Neural-network predictions for materials that may not exist (not calculations).

| compound | space group | method | result |
|---|---|---|---|
| Sr₃Bi₂O₆ | P2₁/c | ML-r²SCAN | high-frequency dielectric constant ε∞ (r2SCAN) 4.03 |
| Ba4Mn2O7 | Cmce | ML-r2SCAN+U and HSE06 | ε_inf 4.32 |
| Ca₂CeO₄ | Pnma | ML-r²SCAN | high-frequency dielectric constant ε∞ (r2SCAN) 4.30 |
| Al₃VO₇ | R3m | ML-r²SCAN | ε_inf 3.33 |
| ordered Mg₀.₅Cd₀.₅S | I4̄2d | ML-r²SCAN | high-frequency dielectric constant ε∞ (r2SCAN) 4.52 |
| vanadium disulfate (V(SO₄)₂) | P1 | ML-r2SCAN+U and HSE06 | ε_inf 3.30 |
| Cs₂VO(P₂O₇) | Pnma | ML-HSE06 | ε_inf 2.50 |
| Ca₂₃ZnSn₄O₃₂ | Cmmm | ML-r²SCAN | ε_inf 3.45 |